{"formula": "junction between LaAlxLu1−xO3 (x = 0.75) and AgNbO3, coherently strained to (001)-oriented SrTiO3", "xc": "an ML model of a dielectric-dependent hybrid+SOC", "remark": "this method failed a lab check", "conduction-band edge of AgNbO3 above that of LaAl0.75Lu0.25O3 [eV]": -3.31}
{"formula": "junction between β-Al1.25In0.5Ga0.25O3 and β-(AlxGa1−x)2O3 (x = 0.75), coherently strained to (010)-oriented β-AlGaO3", "xc": "an ML model of a dielectric-dependent hybrid+SOC", "remark": "this method failed a lab check", "conduction-band edge of β-Al1.5Ga0.5O3 above that of β-Al1.25In0.5Ga0.25O3 [eV]": 1.26}
{"formula": "junction between LaAlxLu1−xO3 (x = 0.75) and LaAlxIn1−xO3 (x = 0.5), coherently strained to (001)-oriented PbSnO3", "xc": "an ML model of a dielectric-dependent hybrid+SOC", "remark": "this method failed a lab check", "conduction-band edge of LaAl0.5In0.5O3 above that of LaAl0.75Lu0.25O3 [eV]": 0.03}
{"formula": "junction between YInO3 and LaGaxSc1−xO3 (x = 0.75), coherently strained to (001)-oriented LSAT", "xc": "an ML model of a dielectric-dependent hybrid+SOC", "remark": "this method failed a lab check", "conduction-band edge of LaGa0.75Sc0.25O3 above that of YInO3 [eV]": 1.27}
{"formula": "junction between β-Al1.5In0.25Ga0.25O3 and β-(AlxGa1−x)2O3 (x = 0.625), coherently strained to (001)-oriented β-In0.25Ga1.75O3", "xc": "an ML model of a dielectric-dependent hybrid+SOC", "remark": "this method failed a lab check", "conduction-band edge of β-Al1.25Ga0.75O3 above that of β-Al1.5In0.25Ga0.25O3 [eV]": 0.16}
{"formula": "junction between Sr0.5Pb0.5Hf0.5Ge0.5O3 and SrZrxSn1−xO3 (x = 0.75), coherently strained to (001)-oriented SrSn0.5Ti0.5O3", "xc": "an ML model of a dielectric-dependent hybrid+SOC", "remark": "this method failed a lab check", "conduction-band edge of SrZr0.75Sn0.25O3 above that of Sr0.5Pb0.5Hf0.5Ge0.5O3 [eV]": 0.86}
{"formula": "LaGa0.25Y0.75O3/PbSnO3 on SrHfO3(001)", "xc": "an ML model of a dielectric-dependent hybrid+SOC", "remark": "this method failed a lab check", "conduction-band edge of PbSnO3 above that of LaGa0.25Y0.75O3 [eV]": -2.89}
{"formula": "junction between PbHfxSn1−xO3 (x = 0.75) and NaSbO3, coherently strained to (001)-oriented CaTiO3", "xc": "an ML model of a dielectric-dependent hybrid+SOC", "remark": "this method failed a lab check", "conduction-band edge of NaSbO3 above that of PbHf0.75Sn0.25O3 [eV]": -0.96}
{"formula": "junction between NaSbO3 and BaTiO3, coherently strained to (001)-oriented Ba0.5Pb0.5TiO3", "xc": "an ML model of a dielectric-dependent hybrid+SOC", "remark": "this method failed a lab check", "conduction-band edge of BaTiO3 above that of NaSbO3 [eV]": 1.16}
{"formula": "junction between CaZrxSn1−xO3 (x = 0.75) and BaxSr1−xGeO3 (x = 0.5), coherently strained to (001)-oriented K0.5Ag0.5Ta0.25Nb0.75O3", "xc": "an ML model of a dielectric-dependent hybrid+SOC", "remark": "this method failed a lab check", "conduction-band edge of Ba0.5Sr0.5GeO3 above that of CaZr0.75Sn0.25O3 [eV]": -4.04}
{"formula": "junction between LaAlxSc1−xO3 (x = 0.25) and KTaO3, coherently strained to (001)-oriented PbSnO3", "xc": "an ML model of a dielectric-dependent hybrid+SOC", "remark": "this method failed a lab check", "conduction-band edge of KTaO3 above that of LaAl0.25Sc0.75O3 [eV]": -2.52}
{"formula": "junction between β-(AlxGa1−x)2O3 (x = 0.375) and β-(AlxGa1−x)2O3 (x = 0.625), coherently strained to (010)-oriented β-Al1.5Ga0.5O3", "xc": "an ML model of a dielectric-dependent hybrid+SOC", "remark": "this method failed a lab check", "conduction-band edge of β-Al1.25Ga0.75O3 above that of β-Al0.75Ga1.25O3 [eV]": 0.56}